Estimated by a model fitted to DFT

formula & functional & remark & work of separation [J/m²] \\
\hline
P6$_{3}$/mmc boron nitride (0001) grown on P6$_{3}$/mmc sodium phosphide (0001) & surrogate r2SCAN+rVV10 & - & 0.3 \\
P4/mmm CoPt(001) on P21/m PbTi3O7(001) & surrogate r2SCAN+rVV10 & this method failed a lab check: work of separation & 1.8 \\
P-3m1 Li$_{2}$CeP$_{2}$(0001) grown on R-3c alumina(11-23) & surrogate r2SCAN+rVV10 & - & 1.6 \\
Pnma SrCaSi(100) grown on R-3m yttrium oxyfluoride (0001) & surrogate r2SCAN+rVV10 & - & 0.5 \\
Ibam Ti$_{6}$Ge$_{5}$(110) grown on P4$_{2}$/nmc hafnium oxide (100) & surrogate r2SCAN+rVV10 & this method failed a lab check: work of separation & 1.5 \\
Pn-3m Cu2O(110) on I-43d Sc4C3(110) & surrogate r2SCAN+rVV10 & - & 3.1 \\
Pm-3m Ti3AlN(110) on C2/c Cu6Sn5(001) & surrogate r2SCAN+rVV10 & - & 3.4 \\
P4/mmm CoPt(001) grown on P3$_{1}$21 beryllium fluoride (10-10) & surrogate r2SCAN+rVV10 & this method failed a lab check: work of separation & 0.8 \\
P6$_{3}$/mmc titanium aluminum carbide 312 (0001) grown on Fm-3m dysprosium dihydride (111) & surrogate r2SCAN+rVV10 & - & 2.4 \\
Imm2 Cu$_{2}$SnTe$_{3}$(010) grown on P4$_{2}$/mnm titanium dioxide (101) & surrogate r2SCAN+rVV10 & this method failed a lab check: work of separation & 0.3 \\
Fm-3m actinium(111) grown on Fm-3m vanadium nitride (100) & surrogate r2SCAN+rVV10 & - & 1.9 \\
Pm-3n tungsten(110) grown on Pnma scandium aluminate (100) & surrogate r2SCAN+rVV10 & this method failed a lab check: work of separation & 2.6 \\
Cmcm yttrium monosilicide (010) grown on R-3m antimony(0001) & surrogate r2SCAN+rVV10 & - & 1.2 \\
P4/mmm iron platinum (101) grown on P-31m strontium metaantimonate (11-20) & surrogate r2SCAN+rVV10 & this method failed a lab check: work of separation & 2 \\
I4/m Zr$_{5}$Te$_{4}$(110) grown on Fd-3m LaRu$_{2}$(100) & surrogate r2SCAN+rVV10 & - & 1.9 \\
I4/mcm CoSn2(100) on P42/mnm RuO2(110) & surrogate r2SCAN+rVV10 & - & 1.6 \\
Cmcm scandium monosilicide (001) grown on P4/nmm calcium hydride bromide (001) & surrogate r2SCAN+rVV10 & this method failed a lab check: work of separation & 0.4 \\
P6$_{3}$/mmc tungsten diboride (0001) grown on F-43m aluminum arsenide (110) & surrogate r2SCAN+rVV10 & this method failed a lab check: work of separation & 2.9 \\
R-3m Ti$_{8}$C$_{5}$(01-12) grown on Pnma Ir$_{3}$Si$_{4}$(100) & surrogate r2SCAN+rVV10 & - & 3.4 \\
F-43m aluminum phosphide (110) grown on Pnma lanthanum gallate (001) & surrogate r2SCAN+rVV10 & - & 2.1 \\
Ce(001) on NiGe(210) (MnP structure) & surrogate r2SCAN+rVV10 & this method has passed no lab check, and failed one on pairs that react & 3 \\
R32 nickel subsulfide (10-11) grown on Fm-3m titanium nitride (100) & surrogate r2SCAN+rVV10 & - & 1.3 \\
Pb(001) on In2O3(11−20) (corundum structure) & surrogate r2SCAN+rVV10 & this method failed a lab check: a work of adhesion's change between two substrates & 0.8 \\
P63/mmc MoTe2(0001) on R-3m GaGeTe(0001) & surrogate r2SCAN+rVV10 & - & 0.3 \\